Approximate values from a learned model for known or invented materials (not calculations)

We ran an ML model of a learned potential on As24Ge6Sb23Te47 glass and found that its density (d) is 5.68 g/cm3. We ran ML-DFT (r2SCAN) on Al0.75Si0.21Ti0.04OxNy glass (N/(N+O) = 0.32) (remark: a learned potential made the glass) and found that its predicted bandgap with tail states is 2.50 eV. When Ge42S21Sb3Te34 glass is calculated with ML-r2SCAN+D3 (remark: a learned potential made the glass), the per-atom formation energy is -0.04 eV per atom. When amorphous Cu69Zr31 is calculated with ML-DFT (r2SCAN) (remark: a learned potential made the glass), the mass per unit volume is 7.92 g/cm3. When the interface of LaSc0.5Al0.5O3 with PbTiO3 on a (001) PbTi0.5Ge0.5O3 substrate is calculated with an ML model of a dielectric-dependent hybrid + SOC (remark: this method failed a lab check), the conduction-band edge of PbTiO3 above that of LaAl0.5Sc0.5O3 is -2.84 eV. When the interface of GaP with In0.125Ga0.875As0.625P0.375 on a (001) GaP substrate is calculated with ML-HSE06 + SOC (remark: this method failed a lab check), the conduction-band edge of In0.125Ga0.875As0.625P0.375 above that of GaP is -0.08 eV. We ran ML-r2SCAN+rVV10 on AgSc2As4 (space group C2/m) and found that its predicted energy band gap is 0.00 eV. We ran ML-r2SCAN+rVV10 with HSE06 band edges on Fm-3m Ag(111) on R-3c TeO3(01-12), fit 4 (remark: this method failed a lab check) and found that its φ_Bn is 0.20 eV. When VPt3/N-terminated diamond (111) is calculated with ML-r2SCAN with HSE06 band edges (remark: this method failed a lab check), the φ_Bn is 1.46 eV. We ran ML-DFT (r2SCAN) on MgTiNi2Sb2 (space group I-42d) (temperature: 300) and found that its direction-averaged phonon thermal conductivity of the isotopically pure crystal at 300 K from the Boltzmann transport equation with r2SCAN is 10.3 W m-1 K-1. When the (112) surface of SrIrAl6 (space group P4/mmm) is calculated with ML-DFT (r2SCAN), the surface energy γ is 1.19 J m-2. We ran ML-DFT (r2SCAN) on the (012) surface of Cd7Be8SnO16 (space group P-1) and found that its valence band maximum below the vacuum level is 4.90 eV. When the KBr (100) [Fm-3m]/Ba4As2O (001) [I4/mmm] interface is calculated with ML-r2SCAN+rVV10 with HSE06 band edges, the valence-band edge of KBr above that of Ba4As2O is -3.34 eV. We ran ML-DFT (r2SCAN) on NaSc3Se4 (space group R-3m) and found that its modulus of rigidity is 36.5 GPa. When ZrSiSe/single-layer WSi2N4 is calculated with ML-r2SCAN+rVV10, the work per unit area to rigidly separate the interface is 0.31 J m-2. When a neutral missing Ta atom in Ta2N (ditantalum nitride) (space group P4_2/mnm) (μ_Ta at the Ta-rich limit) is calculated with ML-DFT (r2SCAN), the E_f is 2.41 eV.